ML estimates for known or invented materials

ML-r2SCAN meta-GGA gives crystalline HfNbN2/a-Al2O3, with 2 O/nm² at the interface (remark: a learned potential made the glass; this method failed a lab check) an effective gate work function φ_m,eff of 4.1 eV.

ML-r2SCAN+rVV10 predicts that P-3m1 ZrSe2(0001) on P63/mcm Ti5Si3(10-10) (remark: this method failed a lab check) has a work of interfacial separation of 2.0 J/m2.

ML-RPBE predicts that the (103) facet of tetragonal Zr2Sc3MnRu2C4 (#123) has a ΔE_OH* (RPBE) of -1.8 eV.

ML-r2SCAN+U predicts that a neutral O vacancy in La3CrO6 (R-3) (O-rich) has an E_f of 6.1 eV.